ML estimates for known or invented materials.

crystal, symmetry, method, transverse sound speed [km/s]
BePtSe3, Pm, ML-r2SCAN meta-GGA, 1.97
AgNiF5, "P-1, no. 2", ML-r2SCAN meta-GGA, 2.01